Machine-learning estimates, not calculations

Crystal & Functional & W_sep [J/m2] \\
\hline
Nb3Al2C(100) [P4132] on Ru(0001) [P63/mmc] & surrogate r2SCAN+rVV10 & 4.64 \\